Estimated by a model fitted to DFT

ML-HSE06 gives a boron-on-carbon substitution complexed with a beryllium-on-carbon substitution in zinc-blende SiC a binding energy (positive if they attract) (B_C(-1) + Be_C(0) → B_C–Be_C(-1)) of 0.78 eV.

estimated r2SCAN predicts that Va_Zr-mediated Zn_Zr diffusion in monoclinic ZrO2 (q = -4) has a migration barrier of 2.63 eV.

ML-HSE06 predicts that Li on Hf's site next to interstitial Li in monoclinic HfO2 (P21/c) (remark: shallow levels aren't counted) has a transition level above valence band (+2/+1) of 0.33 eV.

estimated r2SCAN gives Va_O-mediated Br_O diffusion in θ-Al2O3 (q = +1) a migration barrier of 4.25 eV.

ML-estimated HSE06 predicts that Va_C-mediated S_C diffusion in diamond-cubic C (q = +1) has a migration barrier of 8.15 eV.